Estimates for ideal, clean interfaces

{"formula": "film of Cmcm ZrSi(001) on Fm-3m Rh(100)", "xc": "surrogate r2SCAN+rVV10", "ideal work of separation [J m-2]": 4.9}
{"formula": "P3121 BeF2(10-10) on I-42d CuInS2(101)", "xc": "surrogate r2SCAN+rVV10", "ideal work of separation [J m-2]": 0.9}
{"formula": "film of P42/mnm SnO2(100) on I41/amd ScVO4(101)", "xc": "surrogate r2SCAN+rVV10", "ideal work of separation [J m-2]": 0.8}
{"formula": "film of Fm-3m Al(100) on Pm-3n V3Sb(111)", "xc": "surrogate r2SCAN+rVV10", "ideal work of separation [J m-2]": 3.3}
{"formula": "film of Cmcm CaTi2O4(001) on P6222 NbGe2(0001)", "xc": "surrogate r2SCAN+rVV10", "ideal work of separation [J m-2]": 1.9}
{"formula": "film of Pm-3n V3Ge(100) on Fm-3m PrH2(110)", "xc": "surrogate r2SCAN+rVV10", "ideal work of separation [J m-2]": 2.1}
{"formula": "film of P4/mbm V3B2(110) on P4mm PbTiO3(210)", "xc": "surrogate r2SCAN+rVV10", "remark": "this method failed a lab check: work of separation", "ideal work of separation [J m-2]": 3.3}
{"formula": "film of P-3c1 Mg4Ta2O9(0001) on P3121 Se(10-10)", "xc": "surrogate r2SCAN+rVV10", "ideal work of separation [J m-2]": 0.6}
{"formula": "film of R3m BaTiO3(11-20) on Pm-3m BaZrO3(100)", "xc": "surrogate r2SCAN+rVV10", "ideal work of separation [J m-2]": 1.3}
{"formula": "film of C2/m CoGe(001) on P63/mmc Ta3AlC2(0001)", "xc": "surrogate r2SCAN+rVV10", "ideal work of separation [J m-2]": 4.4}
{"formula": "film of Pnma Pt2Ge3(100) on R-3m B6As(01-12)", "xc": "surrogate r2SCAN+rVV10", "remark": "this method failed a lab check: work of separation", "ideal work of separation [J m-2]": 2.6}
{"formula": "film of Fm-3m Pd(100) on Pmmn CuTe(001)", "xc": "surrogate r2SCAN+rVV10", "ideal work of separation [J m-2]": 1.9}
{"formula": "Sc(0001) on V-ended V3Si(001) (A15 structure)", "xc": "surrogate r2SCAN+rVV10", "remark": "this method has passed no lab check, and failed one on pairs that react", "ideal work of separation [J m-2]": 3.5}
{"formula": "film of R-3m RbTmS2(10-14) on Pm-3m ScF3(110)", "xc": "surrogate r2SCAN+rVV10", "ideal work of separation [J m-2]": 0.8}
{"formula": "film of Pm-3m ZrIr3(100) on P4/nmm Bi2OS2(001)", "xc": "surrogate r2SCAN+rVV10", "remark": "this method failed a lab check: work of separation", "ideal work of separation [J m-2]": 2.5}
{"formula": "film of Fd-3m MgAl2O4(110) on F-43m YPtSb(110)", "xc": "surrogate r2SCAN+rVV10", "ideal work of separation [J m-2]": 1.2}